Estimates for ideal, clean interfaces

crystal & functional & W_sep [J/m^2] \\
\hline
cubic PdAs2 (110) on a cubic V3Si (110) substrate & surrogate r2SCAN+rVV10 & 4.36 \\